ML estimates for real and hypothetical materials

Compound, Space group, Method, Remark, Maximum zone-center phonon frequency (no LO-TO splitting) [cm^-1]
cubic FeH3 (iron trihydride), Fd-3m, ML-r2SCAN+U, without LO-TO splitting, 1627